Machine-learning estimates

ML-r²SCAN+rVV10 run on Fe73C27 amorphous alloy (density 2.414 g/cm³) (remark: a learned potential made the glass) finished: Young's modulus E = 238 GPa
ML-r²SCAN+rVV10 with HSE06 band edges run on GdAlO3(100) covered by Ru(0001) (remark: this method failed a lab check; 4f levels left out) finished: Schottky barrier Φn = 3.01 eV